Estimated by a model fitted to DFT

* orthorhombic tungsten diphosphide (010) on orthorhombic calcium orthostannate (101): ML-estimated r²SCAN+rVV10 (remark: this method failed a lab check: work of separation) work of separation 1 J/m²
* hexagonal tungsten carbide (11-20) on columbite-type calcium metaniobate (100): ML-estimated r²SCAN+rVV10 (remark: this method failed a lab check: work of separation) work of separation 1.4 J/m²
* body-centered cubic tantalum(111) on α-Ti3AlC2(0001): ML-estimated r²SCAN+rVV10 work of separation 3.9 J/m²
* cubic TiRu(110) on body-centered cubic sodium(110): ML-estimated r²SCAN+rVV10 work of separation 1.5 J/m²
* cubic rhodium silicide (110) on orthorhombic Ca3SiO(001): ML-estimated r²SCAN+rVV10 (remark: this method failed a lab check: work of separation) work of separation 2.1 J/m²
* cubic yttrium monoselenide (100) on tetragonal thallium indium diselenide (110): ML-estimated r²SCAN+rVV10 (remark: this method failed a lab check: work of separation) work of separation 1.2 J/m²
* Pm-3m Cu3Au(111) on R-3 MnTiO3(0001): ML-estimated r²SCAN+rVV10 (remark: this method failed a lab check: work of separation) work of separation 1.2 J/m²
* Pna21 BeSiN2(100) on P4/mbm RbAlF4(111): ML-estimated r²SCAN+rVV10 work of separation 1.1 J/m²